Neural-network predictions for possibly hypothetical materials:

We ran ML-DFT (r2SCAN) on Ca3GaMg4 in Pmmn and found that its ε″(633 nm) is 12.2.